| Crystal | Space group | Case | Functional | Remark | Result |
|---|---|---|---|---|---|
| cubic PdScSe | P213, cubic | - | ML-PBEsol+SOC | - | resistivity ρ at 300 K 109 μΩ cm |
| Zr | Im-3m | dilute Pd solute | ML-DFT-r2SCAN | - | dissolution energy from the elemental solute -0.89 eV |
| triclinic AgCs4CuSb2 | P1, triclinic | - | ML-r²SCAN+rVV10 | - | electron effective mass m* 0.50 mₑ |
| rhombohedral Ac6Dy4H20Se5 | R-3m, rhombohedral | point defect Ac_i | ML-r²SCAN+rVV10 with HSE06 band edges | further charges may be stable; 4f levels left out | E(0/+1) - E_VBM 2.43 eV |
| a-Si11.7Hf11.7Zr10O66.7 | - | - | ML-r²SCAN with HSE06's shift | a learned potential made the glass; this method failed a lab check | estimated Tauc gap energy E_T 5.54 eV |
| monoclinic C10H16Cl6 | C2/c, monoclinic | - | ML-r²SCAN+rVV10 | - | electron effective mass m* 2.9 mₑ |
| rhombohedral Al7Au3Tb | R-3c, rhombohedral | - | ML-DFT-r2SCAN | - | bulk elastic modulus 116 GPa |
| rhombohedral Ni4Rb2Se12V3Yb | R3m, rhombohedral | - | ML-DFT-r2SCAN | without LO-TO splitting | maximum zone-center phonon frequency (no LO-TO splitting) 352 cm⁻¹ |